ML estimates for possibly hypothetical materials (not calculations)

With ML-r²SCAN+rVV10, we obtain for a Tl(0001)/layered boron nitride-type BN(0001) stack (remark: this method failed a lab check) a work of separation of 0.3 J/m².
Calculations on a Cd(0001)/tetragonal zirconia-type HfO$_{2}$(101) stack with ML-r²SCAN+rVV10 (remark: this method failed a lab check) yield a work of separation of 0.5 J/m².
Calculations on a Mo(110)/HfSi$_{2}$(111) stack with ML-r²SCAN+rVV10 (remark: this method failed a lab check) yield a work of separation of 4.0 J/m².
Calculations on a K(110)/OsO$_{2}$(110) stack with ML-r²SCAN+rVV10 (remark: this method failed a lab check) yield a work of separation of 1.9 J/m².
With ML-r²SCAN+rVV10, we obtain for Be(0001) on SiO2(101) (α-cristobalite structure) (remark: this method failed a lab check) a work of separation of 0.2 J/m².
With ML-r²SCAN+rVV10, we obtain for a Bi(0001)/Sr-terminated SrZrO$_{3}$(101) stack (remark: this method failed a lab check) a work of separation of 0.4 J/m².
With ML-r²SCAN+rVV10, we obtain for a Pt$_{3}$Sn(111)/diamond-type C(110) stack (remark: this method failed a lab check) a work of separation of 3.3 J/m².
Calculations on La(111) on YF3(001) (β-YF3 structure) with ML-r²SCAN+rVV10 (remark: this method failed a lab check) yield a work of separation of 1.0 J/m².
With ML-r²SCAN+rVV10, we obtain for a Cr(110)/O-terminated PtCoO$_{2}$(01−11) stack (remark: this method failed a lab check) a work of separation of 3.7 J/m².
Calculations on an Ag(111)/Si-terminated Mo$_{3}$Si(110) stack with ML-r²SCAN+rVV10 (remark: this method failed a lab check) yield a work of separation of 2.2 J/m².
Calculations on a Bi(0001)/V$_{2}$O$_{5}$(001) stack with ML-r²SCAN+rVV10 (remark: this method failed a lab check) yield a work of separation of 0.5 J/m².
Calculations on an AgMg(110)/AlF$_{3}$(11−20) stack with ML-r²SCAN+rVV10 (remark: this method failed a lab check) yield a work of separation of 0.5 J/m².
Calculations on an Ag(111)/LiNbO$_{3}$(11−20) stack with ML-r²SCAN+rVV10 (remark: this method failed a lab check) yield a work of separation of 0.6 J/m².
With ML-r²SCAN+rVV10, we obtain for an Al(111)/LaScO$_{3}$(001) stack (remark: this method failed a lab check) a work of separation of 1.3 J/m².
Calculations on a Cu$_{3}$Au(111)/SnO$_{2}$(101) stack with ML-r²SCAN+rVV10 (remark: this method failed a lab check) yield a work of separation of 1.6 J/m².
Calculations on a Ba(110)/rutile-type TiO$_{2}$(101) stack with ML-r²SCAN+rVV10 (remark: this method failed a lab check) yield a work of separation of 1.8 J/m².
With ML-r²SCAN+rVV10, we obtain for a Ta(110)/LaInO$_{3}$(001) stack (remark: this method failed a lab check) a work of separation of 3.3 J/m².
With ML-r²SCAN+rVV10, we obtain for V(110) on AlF3(01−12) (rhombohedral trifluoride structure) (remark: this method failed a lab check) a work of separation of 1.1 J/m².
Calculations on a CuZn(110)/Li$_{3}$PO$_{4}$(010) stack with ML-r²SCAN+rVV10 (remark: this method failed a lab check) yield a work of separation of 0.5 J/m².
Calculations on Sn(100) on Mo-ended Mo3Si(110) (A15 structure) with ML-r²SCAN+rVV10 (remark: this method failed a lab check) yield a work of separation of 3.0 J/m².
Calculations on a CuZn(110)/corundum-type In$_{2}$O$_{3}$(0001) stack with ML-r²SCAN+rVV10 (remark: this method failed a lab check) yield a work of separation of 1.3 J/m².
Calculations on a Pd(001)/BaO-terminated BaZrO$_{3}$(001) stack with ML-r²SCAN+rVV10 (remark: this method failed a lab check) yield a work of separation of 1.1 J/m².
Calculations on a NiAl(110)/TaN-terminated ε-TaN-type TaN(11−21) stack with ML-r²SCAN+rVV10 (remark: this method failed a lab check) yield a work of separation of 2.7 J/m².
With ML-r²SCAN+rVV10, we obtain for a K(110)/tetragonal zirconia-type ZrO$_{2}$(001) stack (remark: this method failed a lab check) a work of separation of 0.6 J/m².
Calculations on a Nb(110)/CaWO$_{4}$(001) stack with ML-r²SCAN+rVV10 (remark: this method failed a lab check) yield a work of separation of 1.8 J/m².
Calculations on an Ag(001)/CoSi(001) stack with ML-r²SCAN+rVV10 (remark: this method failed a lab check) yield a work of separation of 2.2 J/m².
With ML-r²SCAN+rVV10, we obtain for an In(101)/Sc$_{2}$Si$_{2}$O$_{7}$(110) stack (remark: this method failed a lab check) a work of separation of 0.4 J/m².
Calculations on a V(110)/Pd$_{2}$Si(0001) stack with ML-r²SCAN+rVV10 (remark: this method failed a lab check) yield a work of separation of 3.9 J/m².
With ML-r²SCAN+rVV10, we obtain for a Co(0001)/Ga-terminated Ti$_{2}$GaC(0001) stack (remark: this method failed a lab check) a work of separation of 3.7 J/m².
With ML-r²SCAN+rVV10, we obtain for W(110) on ZnTiO3(0001) (ilmenite structure) (remark: this method failed a lab check) a work of separation of 1.6 J/m².
Calculations on a Tl(0001)/CoSi$_{2}$(111) stack with ML-r²SCAN+rVV10 (remark: this method failed a lab check) yield a work of separation of 1.5 J/m².
Calculations on an Ir(111)/B-terminated NbB$_{2}$(0001) stack with ML-r²SCAN+rVV10 (remark: this method failed a lab check) yield a work of separation of 4.3 J/m².